# A fitted model's guesses for materials that may not exist (not simulated directly)

When PbSnO3/BaTiO3, (001) orientation, at the in-plane lattice constant of PrScO3 is calculated with an ML model of a dielectric-dependent hybrid + spin-orbit coupling (remark: this method failed a lab check), the electron barrier from the first layer into the second is -0.20 eV.